La4N2S3 [Pnnm] | ML-r2SCAN meta-GGA | isochoric specific heat at 298 K 0.297 J/(g K)
YFrCl3 [C2/c] | ML-r2SCAN+U+rVV10 | isochoric specific heat at 298 K 0.300 J/(g K)
LaSF [P212121] | ML-r2SCAN+rVV10 | isochoric specific heat at 298 K 0.362 J/(g K)
Mn2Y4As2O11 [Pmma] | ML-r2SCAN meta-GGA | isochoric specific heat at 298 K 0.474 J/(g K)
Sr6Te2Se3S [C2/m] | ML-r2SCAN+rVV10 | isochoric specific heat at 298 K 0.276 J/(g K)
ordered Ba0.5Ca0.5MoSe4 [I-4m2] | ML-r2SCAN meta-GGA | isochoric specific heat at 298 K 0.286 J/(g K)
Ba2SrGa2As4 [P-1] | ML-r2SCAN+rVV10 | isochoric specific heat at 298 K 0.269 J/(g K)
Cu2CaSb2 [I4/mmm] | ML-r2SCAN meta-GGA | isochoric specific heat at 298 K 0.297 J/(g K)
ordered InAs0.6P0.4 [Pm] | ML-r2SCAN meta-GGA | isochoric specific heat at 298 K 0.272 J/(g K)
WAg3Cr3Ta [I-42m] | ML-r2SCAN meta-GGA | isochoric specific heat at 298 K 0.221 J/(g K)
Ge4Te3O [R3m] | ML-r2SCAN+rVV10 | isochoric specific heat at 298 K 0.276 J/(g K)
Co3MnTi2Te4Se5 [P2_1] | ML-r2SCAN meta-GGA | isochoric specific heat at 298 K 0.288 J/(g K)